Values estimated by a neural network:

compound	symmetry	theory	result
Ba$_{4}$RhCuZn$_{2}$	P-6m2	ML-r2SCAN+rVV10	shear modulus 5.2 GPa
CaBeBCN	P4/mbm	ML-HSE06 hybrid DFT	electronic permittivity 6.24